Machine-learning estimates, not calculations

surrogate r2SCAN+rVV10 predicts that cubic SrHg(110) on cubic Si(100) (remark: this method failed a lab check: work of separation) has a work of interfacial separation of 2.16 J m-2.
surrogate r2SCAN+rVV10 gives CuAl2-type Mo2B(101) with a RuAl(110) overlayer (remark: this method has passed no lab check, and failed one on pairs that react) a work of separation (WoS) of 4.62 J m-2.
surrogate r2SCAN+rVV10 gives Imm2 Cu2SnTe3(010) on P4/nmm LaOBr(001) (remark: this method failed a lab check: work of separation) a work of interfacial separation of 0.21 J m-2.
surrogate r2SCAN+rVV10 gives monoclinic Ni5Ge3(110) on monoclinic Sr2Ru3O10(100) a work of interfacial separation of 2.04 J m-2.
surrogate r2SCAN+rVV10 predicts that TiSi2(001) (Cmcm) on rutile-type IrO2(101) has a work of interfacial separation of 4.35 J m-2.
surrogate r2SCAN+rVV10 gives I41/amd BaCu2O2(100) on Pnma TlAgTe(101) a work of interfacial separation of 0.82 J m-2.
surrogate r2SCAN+rVV10 predicts that cubic Ir(100) on cubic antiperovskite Na3OCl(110) (remark: this method failed a lab check: work of separation) has a work of interfacial separation of 0.76 J m-2.
surrogate r2SCAN+rVV10 predicts that Fm-3m Ca(100) on P42/mnm RuO2(101) has a work of interfacial separation of 3.8 J m-2.
surrogate r2SCAN+rVV10 predicts that Fm-3m TiN(100) on Fd-3m LaRu2(111) has a work of interfacial separation of 1.64 J m-2.
surrogate r2SCAN+rVV10 gives orthorhombic HfTe5(010) on NaCl-type TbN(100) (remark: this method failed a lab check: work of separation) a work of interfacial separation of 0.52 J m-2.
surrogate r2SCAN+rVV10 predicts that I4/mcm Ta2B(001) on P3121 Te(10-10) (remark: this method failed a lab check: work of separation) has a work of interfacial separation of 3.31 J m-2.
surrogate r2SCAN+rVV10 predicts that I4/mmm VNi3(001) on P2/c InNbO4(11-1) (remark: this method failed a lab check: work of separation) has a work of interfacial separation of 2.63 J m-2.
surrogate r2SCAN+rVV10 predicts that M′-fergusonite-type YTaO4(010) with an Ir(001) overlayer (remark: this method failed a lab check: a work of adhesion's change between two substrates) has a work of separation (WoS) of 1.15 J m-2.
surrogate r2SCAN+rVV10 predicts that antifluorite Na2O(110) on orthorhombic InS(010) has a work of interfacial separation of 1.06 J m-2.
surrogate r2SCAN+rVV10 gives P63/mmc Er(10-10) on P4/mmm TiAlN2(001) [rock salt (100)] a work of interfacial separation of 2.66 J m-2.
surrogate r2SCAN+rVV10 gives L12 TmIn3(100) on cubic MnS(100) (remark: this method failed a lab check: work of separation) a work of interfacial separation of 1.03 J m-2.
surrogate r2SCAN+rVV10 gives cubic La(110) on D03 LaMg3(110) a work of interfacial separation of 1.67 J m-2.
surrogate r2SCAN+rVV10 predicts that tetragonal TiGa3(101) on D0a Cu3Al(100) has a work of interfacial separation of 2.71 J m-2.
surrogate r2SCAN+rVV10 predicts that P6/mmm YGa2(10-11) on Im-3m Ta(110) has a work of interfacial separation of 3.39 J m-2.
surrogate r2SCAN+rVV10 predicts that D8m W5Si3(100) on body-centered tetragonal Pa(101) has a work of interfacial separation of 3.96 J m-2.
surrogate r2SCAN+rVV10 predicts that orthorhombic FeB(110) on rhombohedral PdCoO2(0001) has a work of interfacial separation of 4.44 J m-2.
surrogate r2SCAN+rVV10 gives monoclinic LaTaO4(100) on rhombohedral SrCN2(01-12) a work of interfacial separation of 1.37 J m-2.
surrogate r2SCAN+rVV10 predicts that orthorhombic Pd7Se4(010) on rhombohedral ZnPdF6(01-12) (remark: this method failed a lab check: work of separation) has a work of interfacial separation of 1.09 J m-2.
surrogate r2SCAN+rVV10 gives Pm-3m TiRu(110) on P63/mmc NiAs(10-10) a work of interfacial separation of 3.31 J m-2.
surrogate r2SCAN+rVV10 gives P-3m1 ZrTe2(0001) on I41/amd TaBO4(110) (remark: this method failed a lab check: work of separation) a work of interfacial separation of 0.23 J m-2.
surrogate r2SCAN+rVV10 predicts that cubic CoGa(110) on orthorhombic Ag2SO4(011) (remark: this method failed a lab check: work of separation) has a work of interfacial separation of 1.41 J m-2.
surrogate r2SCAN+rVV10 gives cubic Cu3NbSe4(100) on cubic SrTiO3(100) a work of interfacial separation of 0.99 J m-2.
surrogate r2SCAN+rVV10 gives cubic GaN(110) on rhombohedral Ga2O3(0001) a work of interfacial separation of 1.83 J m-2.
surrogate r2SCAN+rVV10 gives Im-3m W(110) on Ia-3 Pr2O3(110) (remark: this method failed a lab check: work of separation) a work of interfacial separation of 1.89 J m-2.
surrogate r2SCAN+rVV10 predicts that I4/mmm Y2BiO2(103) on Fm-3m Th(100) has a work of interfacial separation of 1.63 J m-2.
surrogate r2SCAN+rVV10 predicts that tetragonal CuAu(001) on hexagonal AlB2(10-11) has a work of interfacial separation of 3.17 J m-2.
surrogate r2SCAN+rVV10 gives hexagonal Mg(0001) on cubic LaZn(100) a work of interfacial separation of 1.76 J m-2.